Every entry in this file is a machine-learned estimate of what the listed functional would return, not a calculated or measured result. Some random noise has been added.

What does estimated HSE06 give for the binding energy (energy released when two neutral defects form a neutral pair) of the nearest-neighbour pair of substitutional Be on the In site and an extra Cl atom between lattice sites in zinc-blende InP? 1.2 eV.
Evaluating the binding energy (energy released when two neutral defects form a neutral pair) for the first-neighbour pair formed by a single S atom replacing O and Se occupying one O site in wurtzite BeO with estimated HSE06 gives about -0.2 eV.
For the neutral-pair binding energy (positive when the pair is more stable than its separate neutral parts) for InGaZnO4 with an extra Zr atom between lattice sites sitting right next to the Be-on-Ga substitution, the estimated HSE06 value is about 5.4 eV.
What does estimated HSE06 give for the neutral-pair binding energy of Zr at an interstitial site directly beside the Ag_i defect in GeO2 (P3121)? 0.95 eV.
[estimated HSE06] The binding energy (separated minus paired, all defects neutral) for a complex of the Si_W substitutional defect and the S_i defect at nearest-neighbour separation in bulk 2H-WS2 is about 0.8 eV.
With the estimated HSE06 functional, the defect binding energy (pair and separate parts all uncharged, positive means bound) for interstitial Zr paired with the Zr-on-Sn substitution at nearest-neighbour distance in litharge-type SnO works out to 0.1 eV.
Checked the estimated HSE06 neutral binding energy (referenced to the two isolated neutral defects, positive if pairing is favoured) for Si3N4 containing a single P atom replacing N and one Ag atom in an interstitial position as nearest neighbours and got 1.0 eV.
Next is the first-neighbour pair formed by the Ta adatom and an added C atom on top of the layer in monolayer MoSe2, where estimated HSE06 puts the association energy (energy released on pairing, with all species neutral) at 1.30 eV.
Within the estimated HSE06 approximation, the pair binding strength (energy by which the neutral pair lies below its separate neutral constituents) for Ru substituting for Ce adjacent to the Bi-on-O substitution in fluorite CeO2 takes the value 4.55 eV.
The estimated HSE06 pair binding energy for one Cl atom in an interstitial position immediately neighbouring substitutional Li on the In site in InP (F-43m) (remark: all defects neutral) is about 1.1 eV.
The association energy (energy released on pairing, with all species neutral) that estimated HSE06 assigns to the first-neighbour pair formed by a single B interstitial and the Au interstitial in GeO2 (P3121) is 2.1 eV.
